Rough figures, taken from calculations and perturbed at random.

Entry for a Ge₀.₆₈₇₅Si₀.₃₁₂₅/Ge₀.₃₄₃₇₅Si₀.₆₅₆₂₅ heterostructure on Si(001): approximate HSE06+SOC VBM of Si₀.₃₁₂₅Ge₀.₆₈₇₅ relative to Si₀.₆₅₆₂₅Ge₀.₃₄₃₇₅ = about 0.70 eV.
The segregation energy from bulk Si₀.₅Ge₀.₅ for C in place of Ge or Si at the interface of Si0.5Ge0.5 on Si(111) (1.95×10¹⁴ per cm²) (remark: the alloy is an ordered stand-in), according to approximate r²SCAN, is about -0.14 eV.
Property: energy of segregation per defect; system: the Σ3(112) GB of Cu with S_i at site 1, O_i at site 2 and O_Cu at the tight site; approximate LDA (VASP, on a learned potential's structure) value: about -1.00 eV.
For the Zn-Cd pair (Zn_Ga–Cd_Ga) in GaP (gallium phosphide), we find the approximate HSE06 complex binding energy (p-type limit, E_F = E_v, energy released on pairing) to be 0.43 eV.
The table lists the approximate r²SCAN solute segregation energy ΔE_seg referenced to a bulk-like site in Si for sulfur occupying Ge or Si lattice sites at the interface of germanium on (001)-oriented silicon (1.69×10¹⁴ per cm²) as -0.07 eV.
The approximate r²SCAN result for the complex binding energy (C_O²⁻ + Lu_Hf¹⁻ -> (C_O-Lu_Hf)³⁻, energy released on pairing) of the Lu-C pair (Lu_Hf–C_O) in monoclinic HfO₂ (P2₁/c, No. 14) is about -0.62 eV.
The short answer is that the approximate r2SCAN+rVV10 with HSE06 band edges VBM of MoSeTe relative to BiOCl for a bilayer with BiOCl on top of MoSeTe (remark: this method failed a lab check: barrier for holes) is about 3.4 eV.
For the La-C pair (La_Zr–C_O) in monoclinic ZrO₂ (remark: the host may rearrange around C_O–La_Zr(+5); C_O–La_Zr(+5) may not be converged), the approximate r²SCAN metastable ε(5+/4+) − E_v is about 2.4 eV.
System: C on O's site next to La on Al's site in alpha-Al2O3 (R-3c) (remark: C_O–La_Al(+4) may not be converged; the host may rearrange around C_O–La_Al(+4)); functional: approximate HSE06; metastable E_c − ε(4+/3+): 5.7 eV.
Property: ΔE_m for 3D migration; system: Fe migration by the vacancy mechanism in Y2O3 (Ia-3, bixbyite, on Y's site, paired with a vacancy of Y, charge -3, unpaired electrons: 5); approximate r²SCAN value: about 1.7 eV.
Entry for a substitutional N impurity at the O site in HfZrO₄ (hafnium zirconium oxide) (Pc, No. 7, an ordered alloy): approximate HSE06 metastable E_c − ε(4+/3+) = 4.4 eV.
The entry for Cr diffusing interstitially in monoclinic HfO₂ (3+ charge state, unpaired electrons: 3) records the approximate r²SCAN migration barrier E_m in the [1 0 1] direction as 2.23 eV.
Note on diffusion of As-site Te via As vacancies in GaAs (gallium arsenide) (2+ charge state) (remark: The guest and the vacancy have formal charges of one sign, so they may repel, and be kept together only by the definition; The lowest form's or the saddle's largest moves, in the smaller cell and then in HSE06, add up to over 0.8 Å, so HSE06's value is less sure): ΔE_m for 3D migration with approximate HSE06 is about 2.97 eV.
For substitutional Se on Ge or Si sites at the Si₀.₅Ge₀.₅/Ge(001) interface (0.78×10¹⁴ per cm²) (remark: the alloy is an ordered stand-in), approximate r²SCAN gives the segregation energy from bulk Si₀.₅Ge₀.₅ as about 0.1 eV.
